# Values estimated by a neural network for real and hypothetical materials (not simulated directly)

MgCaZr<sub>2</sub>O<sub>6</sub> in I4mm
functional: ML-HSE06
predicted E<sub>gap</sub>: 5.10 eV

CaIr<sub>2</sub>SnAs in P4/nmm
functional: ML-HSE06
predicted E<sub>gap</sub>: 0.00 eV

Ge<sub>22</sub>H<sub>22</sub>TcN<sub>8</sub>O<sub>6</sub>S<sub>2</sub> in P-1
functional: ML-HSE06
predicted E<sub>gap</sub>: 2.08 eV

Rb2Mg3Te4 in Fmmm
functional: ML-HSE06
predicted E<sub>gap</sub>: 2.98 eV

NbAlCu<sub>3</sub>PdO<sub>8</sub> in C2/m
functional: ML-HSE06
predicted E<sub>gap</sub>: 2.09 eV

Fr<sub>2</sub>Tl<sub>2</sub>Se<sub>3</sub> in C2/m
functional: ML-HSE06
predicted E<sub>gap</sub>: 0.58 eV

PtZrSe<sub>3</sub> in Pnma
functional: ML-HSE06
predicted E<sub>gap</sub>: 0.70 eV

YAgO2 in R-3m
functional: an ML model of an optimally tuned hybrid with spin-orbit coupling
predicted E<sub>gap</sub>: 4.43 eV

ErMg2ScO5 in P2/c
functional: ML-HSE06
remark: 4f levels left out
predicted E<sub>gap</sub>: 5.73 eV

CsRbRuPb in Pnma
functional: ML-HSE06
predicted E<sub>gap</sub>: 0.79 eV

SrMgMnZnNiO<sub>6</sub> in C2/c
functional: ML-HSE06
predicted E<sub>gap</sub>: 3.18 eV

ordered Al<sub>0.25</sub>Ga<sub>0.75</sub>N in Cmcm
functional: ML-HSE06
predicted E<sub>gap</sub>: 3.60 eV

AuGa<sub>24</sub>B<sub>7</sub>N<sub>32</sub> in P1
functional: ML-HSE06
predicted E<sub>gap</sub>: 1.23 eV

Mg3MnSe4 in Pmn21
functional: ML-HSE06
predicted E<sub>gap</sub>: 3.59 eV

Na<sub>3</sub>NpHf<sub>2</sub>N<sub>6</sub> in C2/m
functional: ML-HSE06
predicted E<sub>gap</sub>: 2.11 eV

BaBiO<sub>2</sub>Br in Cc
functional: ML-HSE06+D3
predicted E<sub>gap</sub>: 4.24 eV

Rb<sub>3</sub>VO<sub>2</sub>Te<sub>2</sub> in Fmm2
functional: ML-HSE06
predicted E<sub>gap</sub>: 2.10 eV

Ge<sub>3</sub>As<sub>2</sub>H<sub>2</sub>I<sub>12</sub>O<sub>42</sub> in R-3
functional: ML-HSE06
predicted E<sub>gap</sub>: 4.09 eV

Tl3Y2BiS6 in C2/m
functional: ML-HSE06
predicted E<sub>gap</sub>: 1.59 eV

Mg4SnS6 in Cc
functional: ML-DD-RSH-CAM with spin-orbit coupling
predicted E<sub>gap</sub>: 4.26 eV

Ni<sub>2</sub>Ga<sub>2</sub>S<sub>5</sub> in P-3m1
functional: ML-HSE06
predicted E<sub>gap</sub>: 1.91 eV

NaAlSeS in I212121
functional: ML-HSE06
predicted E<sub>gap</sub>: 4.10 eV

BaIn<sub>2</sub>O<sub>4</sub> in P6<sub>3</sub>
functional: ML-HSE06
predicted E<sub>gap</sub>: 3.18 eV

V3WSe4(NSe4)4 in P2
functional: ML-HSE06
predicted E<sub>gap</sub>: 1.02 eV